Learned estimates of DFT results for real and hypothetical materials (not simulated directly).

With ML-DFT (r2SCAN), we obtain for YHS (space group P-6m2) a G of 76 GPa. With ML-r²SCAN+rVV10 with HSE06 band edges, we obtain for Fm-3m NaBr(100) on Fm-3m Li2O(111) a hole barrier from the film into the substrate of -1.54 eV. With ML-RPBE, we obtain for Sr3YP2(11-3) (space group No. 12) a RPBE Ead(CO) of -1.39 eV. Calculations on VTaAlGe (space group F-43m) with ML-r²SCAN, quasi-harmonic to first order yield an average linear CTE at room temperature (r2SCAN) of 9.7 ×10⁻⁶ K⁻¹. Calculations on BaWON2 (space group P1) with ML-DFT (r2SCAN) yield an effective mass of a hole (m*h) of 1.18 m0. With ML-DFT (r2SCAN), we obtain for AlCa4N2(023) (space group No. 63) an electron work function of 2.78 eV. With ML-HSE06 with spin–orbit coupling, we obtain for In0.5Ga0.5Sb/Al0.6875Ga0.3125As0.875P0.125 on InAs(001) (remark: this method failed a lab check) an electron barrier from the first layer into the second layer of -0.10 eV. Calculations on a nitrogen atom occupying an oxygen lattice site (N_O) in KZn2BO3Br2 (space group No. 155) with ML-r²SCAN with HSE06 band edges (remark: further charges may be stable) yield a transition level ε(+/0) measured from the VBM of 0.14 eV. Calculations on the rhombohedral Sb2Te3(0001)/chalcopyrite MgGeAs2(100) heterojunction with ML-r²SCAN+rVV10 with HSE06 band edges yield a hole barrier from the film into the substrate of 0.19 eV. With ML-HSE06 with spin–orbit coupling, we obtain for In0.5Al0.5As0.3125P0.6875/AlP, strained to InAs (001) (remark: this method failed a lab check) a hole barrier from the first layer into the second layer of 0.10 eV. With ML-DFT (r2SCAN), we obtain for Zr2Al3Zn3Cu3Ir2 (space group P3m1) (remark: without LO-TO splitting) a top zone-centre optical mode of 345 cm⁻¹. Calculations on a-Al14B18P19Ta49 with ML-DFT (r2SCAN) (remark: a learned potential made the glass) yield a dens. of 11.23 g/cm^3. Calculations on V2Sr3Li2O7Cl4 (space group No. 12) with ML-DFT (r2SCAN) yield a static dielectric constant ε0 of 10.5. With ML-HSE06 with spin–orbit coupling, we obtain for In0.75Ga0.25As/In0.125Ga0.875As on GaSb(110) (remark: this method failed a lab check) an electron barrier from the first layer into the second layer of -0.03 eV. With an ML model of a dielectric-dependent hybrid with spin–orbit coupling, we obtain for CaSnO3/PbZrO3 on SrTiO3(001) (remark: this method failed a lab check) an electron barrier from the first layer into the second layer of -0.29 eV. With ML-r²SCAN+rVV10, we obtain for amorphous Ge10Sn5Te85 (remark: a learned potential made the glass) a dens. of 5.68 g/cm^3.